Predictions of a model fitted to DFT for materials that may not exist (not calculations):

Formula & Space group & Case & Method & CBM effective mass [m_0] \\
\hline
CoAgBa2O4 & C2/m, No. 12 & - & ML-DFT-r2SCAN & 12.0 \\
NpBa4O12 & P1, No. 1 & - & ML-DFT-r2SCAN & 27.1 \\
CuNa2F5 & Imm2, No. 44 & - & ML-DFT-r2SCAN & 3.9 \\
PtCuLa4Sn2O10 & Cmmm, No. 65 & - & ML-DFT-r2SCAN & 3.3 \\
BaRbP & P-421m, No. 113 & - & ML-r2SCAN+rVV10 & 0.33 \\
Ti6O11(OH)2 (protonated hexatitanate) & C2/m, No. 12 & - & ML-DFT-r2SCAN & 4.7 \\
Sn2RhNp6S14 & P1, No. 1 & - & ML-DFT-r2SCAN & 10.7 \\
IrK2Te3O12 & C2/m, No. 12 & - & ML-DFT-r2SCAN & 3.5 \\
SnInO3 & R-3, No. 148 & carriers: electrons & ML-HSE06 with spin-orbit coupling where it matters, over all directions & 0.264 \\
Sn2PmLa4Br7 & C222, No. 21 & - & ML-r2SCAN+rVV10 & 0.55 \\
C5H5ISe2 & P21/c, No. 14 & - & ML-r2SCAN+rVV10 & 2.58 \\
La2Bi4O9 & C2 & - & ML-DFT-r2SCAN & 0.85 \\
Mg7H3F2BrO4 & P-1, No. 2 & - & ML-r2SCAN+rVV10 & 0.56 \\
Ba9B60O20 & P21 & - & ML-r2SCAN, without spin-orbit coupling, over all directions & 0.61 \\
C12H8BrNO2S2 & P-1, No. 2 & - & ML-r2SCAN+rVV10 & 6.0 \\
Ge26H34I2P6Ni & Ama2, No. 40 & - & ML-r2SCAN+rVV10 & 1.35 \\
C6H6B2O4F2 & P-1, No. 2 & - & ML-DFT-r2SCAN & 3.5 \\
AgC3N2H6S & P-1, No. 2 & - & ML-r2SCAN+rVV10 & 1.23 \\
Rb2AuH & Fm-3m & - & ML-DFT-r2SCAN & 0.33 \\
Ca16TeS14O & R-3c, No. 167 & - & ML-DFT-r2SCAN & 0.56 \\
C7H5Cl2SbS & P21/c, No. 14 & - & ML-r2SCAN+rVV10 & 2.61 \\
Ca3BiP & C2/c & - & ML-r2SCAN+rVV10 & 0.234 \\
RbHf4Ta2N9 & P-1 & - & ML-DFT-r2SCAN & 1.46 \\
Sr9Bi2Te6 & P21 & - & ML-r2SCAN+rVV10 & 0.44 \\